formula & space group & method & static ε$_{r}$ \\
\hline
TiSi$_{2}$N$_{4}$ & P1 & ML-r2SCAN meta-GGA & 11.3 \\